# Predictions of a model fitted to DFT (not first-principles results)

formula & symmetry & theory & remark & highest optical phonon frequency at Γ [cm^-1] \\
\hline
tetragonal Ba3Cl2Lu2O5 & I4/mmm, no. 139 & ML-r²SCAN & without LO-TO splitting & 680 \\